Within ML-r2SCAN, quasi-harmonic to first order, the beryllium tin arsenide BeSnAs2 [I-42d] is found to have an average linear CTE at room temperature (r2SCAN) of 6.4 ppm/°C.

Within ML-DFT-r2SCAN, IrAgZn3Sc3Ca2 (11-1) [C2] is found to have a surface energy per unit area of 1.03 J/m^2.

the lutetium bismuth oxide LuBi3O6 [P2/c] was studied in an ML model of an optimally tuned hybrid with spin-orbit coupling, where its predicted energy gap equals 3.15 eV.

an amorphous SiO2/HfO2 stack with a layer of gadolinium oxide at a cation areal density of 3.6×10¹⁴ cm⁻² was studied in ML-DFT-r2SCAN (remark: a learned potential made the glass; this method failed a lab check; the HfO2 is largely crystalline), where its ΔVth equals -0.446 V.